Estimates from a network trained on simulations for possibly hypothetical materials

In0.5625Ga0.4375As0.0625Sb0.9375/In0.75Ga0.25As0.3125P0.6875 heterostructure, (001) orientation, at the in-plane lattice constant of In0.875Al0.125As by ML-HSE06 + SOC (remark: this method failed a lab check) -> conduction band offset of In0.75Ga0.25As0.3125P0.6875 with respect to In0.5625Ga0.4375As0.0625Sb0.9375 -0.4 eV